Rough figures, taken from calculations and perturbed at random

[approximate HSE06] m-HfO2, Lu_Hf-F_i pair (remark: Lu_Hf–F_i(0) can rearrange into a lower defect; the host may rearrange around Lu_Hf–F_i(0); Lu_Hf–F_i can rearrange into a lower defect; the host may rearrange around F_i(0); F_i can rearrange into a lower defect): binding energy, neutral complex from neutral partners = 0.79 eV